compound & method & remark & adhesion work (no more than twice the surface energy of the metal) [J m⁻²] \\
\hline
Pt(111) deposited on FeSi-structured RhSi(001) & ML-r2SCAN+rVV10 & this method failed a lab check & 3.84 \\
In(101) on Pd2Si(11−21) (Fe2P structure) & ML-r2SCAN+rVV10 & this method failed a lab check & 1.02 \\
Ir(111) deposited on CuAl2-structured W2B(101) & ML-r2SCAN+rVV10 & this method failed a lab check & 5.5 \\
Fe(110) on Nb2C(01−11) (anti-CdI2 structure) & ML-r2SCAN+rVV10 & this method failed a lab check & 4.02 \\
Mo(110) deposited on rhombohedral oxyfluoride-structured YOF(0001) & ML-r2SCAN+rVV10 & this method failed a lab check & 0.61 \\
Rh(001) deposited on anti-rutile-structured Ti2N(111) & ML-r2SCAN+rVV10 & this method failed a lab check & 4.64 \\
Ir(111) deposited on Mg-ended cubic perovskite-structured KMgF3(001) & ML-r2SCAN+rVV10 & this method failed a lab check & 0.53 \\
Fe(110) deposited on N-ended ε-Fe2N-structured Ta2N(0001) & ML-r2SCAN+rVV10 & this method failed a lab check & 3.34 \\
Ir(001) on B-ended ReB2(0001) (rhenium diboride structure) & ML-r2SCAN+rVV10 & this method failed a lab check & 4.20 \\
Ir(111) on W5Si3(101) (W5Si3 structure) & ML-r2SCAN+rVV10 & this method failed a lab check & 4.89 \\
Ta(110) deposited on molybdite-structured MoO3(100) & ML-r2SCAN+rVV10 & this method failed a lab check & 3.21 \\
Pb(111) on NaF(110) (rock salt structure) & ML-r2SCAN+rVV10 & this method failed a lab check & 0.349 \\
Re(0001) deposited on CuAl2-structured Ta2Si(101) & ML-r2SCAN+rVV10 & this method failed a lab check & 5.0 \\
Sc(0001) on B-ended TaB2(0001) (aluminium diboride structure) & ML-r2SCAN+rVV10 & this method failed a lab check & 2.98 \\
Cu(001) deposited on Fe2P-structured Pd2Si(11−21) & ML-r2SCAN+rVV10 & this method failed a lab check & 3.08 \\
Na(110) on NbC(110) (rock salt structure) & ML-r2SCAN+rVV10 & this method failed a lab check & 0.53 \\
Y(0001) on VSi-ended V3Si(001) (A15 structure) & ML-r2SCAN+rVV10 & this method failed a lab check & 2.43 \\
Sb(0001) deposited on C-ended tungsten carbide-structured MoC(0001) & ML-r2SCAN+rVV10 & this method failed a lab check & 0.59 \\
Ir(001) on MoC(10−10) (tungsten carbide structure) & ML-r2SCAN+rVV10 & this method failed a lab check & 5.8 \\
TiAl(101) deposited on Si3N4(10−10) (β-silicon nitride type) & ML-r2SCAN+rVV10 & this method failed a lab check & 3.10 \\
TiN(001) deposited on HfO2(111) (baddeleyite type) & ML-r2SCAN+rVV10 & this method failed a lab check & 1.02 \\
Al3Sc(111) deposited on rhombohedral perovskite-structured LaAlO3(11−20) & ML-r2SCAN+rVV10 & this method failed a lab check & 1.27 \\
Ir(001) deposited on Sr-ended orthorhombic perovskite-structured SrHfO3(010) & ML-r2SCAN+rVV10 & this method failed a lab check & 1.39 \\
Cd(0001) deposited on FeSi-structured CoSi(001) & ML-r2SCAN+rVV10 & this method failed a lab check & 0.91 \\